crystal	space group	case	functional	remark	result
tetragonal PbSiSb2 (102) surface	I-42d, no. 122	-	ML-r2SCAN+rVV10	-	E_surf 0.50 J/m^2
tetragonal calcium scandium platinum arsenide Ca2ScPt7As3 (101) surface	I-4m2, no. 119	-	ML-r2SCAN	-	E_surf 1.20 J/m^2
film of Y2Au on 3C-SiC(110)	-	-	ML-r2SCAN	-	specific interfacial energy 1.50 J/m^2
trigonal lanthanum iridium fluoride LaIrF6 (11-26) surface	P-31c, no. 163	-	ML-r2SCAN	-	E_surf 0.71 J/m^2
Ca4MgSe5	R-3m	at 300 K	ML-r2SCAN	-	lattice thermal conductivity without isotope scattering 6.5 W/(m K)
Zn0.4375Cd0.5625Se0.75Te0.25/In0.125Al0.375Ga0.5As0.75Sb0.25 heterojunction, coherently strained to (001)-oriented GaAs	-	-	ML-HSE06 with spin–orbit coupling	this method failed a lab check	CBO (In0.125Al0.375Ga0.5As0.75Sb0.25 − Zn0.4375Cd0.5625Se0.75Te0.25) 0.55 eV
Cd0.3125Hg0.6875Te/ZnTe heterojunction, coherently strained to (001)-oriented CdTe	-	-	ML-HSE06 with spin–orbit coupling	this method failed a lab check	CBO (ZnTe − Hg0.6875Cd0.3125Te) 1.17 eV
rhombohedral MgAl2Se4(0001) on top of orthorhombic CaCl2(010)	-	-	ML-r2SCAN+rVV10 with HSE06 band edges	-	VBO (MgAl2Se4 − CaCl2) 3.32 eV
TiN(001) on YPO4(100) (zircon structure)	-	-	ML-r2SCAN+rVV10 with HSE06 band edges	-	Schottky barrier Φ_n 2.50 eV
hexagonal Sc	P63/mmc, no. 194	dilute Cr dopant	ML-r2SCAN	-	solution energy E_sol (elemental solute reference) 0.66 eV
tetragonal ordered Nb2Sn4.5Ge0.5Te8	P-4m2, no. 115	-	ML-r2SCAN+rVV10	-	ΔH_f -0.29 eV atom⁻¹
trigonal lanthanum cobalt scandium oxide La3Co2ScO9	P-3m1, no. 164	-	ML-r2SCAN+U	-	shear modulus G 114 GPa
Tl2AgUSe4	P2/m	(101) surface	ML-r2SCAN+rVV10	-	E_surf 0.37 J/m^2
monoclinic GaSn4Pd4 intermetallic	Cm, no. 8	-	ML-r2SCAN	-	shear modulus G 33.8 GPa
amorphous Bi–Nb–Se (24 at.% Bi, 3 at.% Nb and 73 at.% Se)	-	-	ML-r2SCAN+rVV10	a learned potential made the glass	mass density 5.49 g cm⁻³
film of Ta3B4 on AlGaSb2(001)	-	-	ML-r2SCAN with HSE06 band edges	this method failed a lab check	Schottky barrier Φ_n 0.50 eV
monoclinic rubidium scandium telluride RbSc5Te8	C2/m, no. 12	-	ML-HSE06	-	predicted band gap 0.99 eV
rhombohedral MgTi4Co5 intermetallic	R-3m, no. 166	-	ML-r2SCAN+rVV10	-	B_0 148 GPa
tetragonal nickel barium antimonide Ni5BaSb	I4/mmm, no. 139	-	ML-r2SCAN	-	B_0 81 GPa
LaScO3/La0.5Y0.5InO3 on YAlO3(001)	-	-	an ML model of a dielectric-dependent hybrid with spin–orbit coupling	this method failed a lab check	VBO (LaScO3 − La0.5Y0.5InO3) -0.12 eV
InWO3	P21/c	-	ML-r2SCAN	-	ΔH_f -1.84 eV atom⁻¹
MnNiRh6	P4/mmm	(113) surface	ML-r2SCAN	-	vacuum work function 4.76 eV
Na2Hf4CrGaO12	C2/m	(010) surface, from the bulk band edges	ML-HSE06	-	ionization energy 6.38 eV
monoclinic HoHgSi2O6 (010) surface	C2/c, no. 15	-	ML-r2SCAN+U	4f levels left out	ionization energy 6.90 eV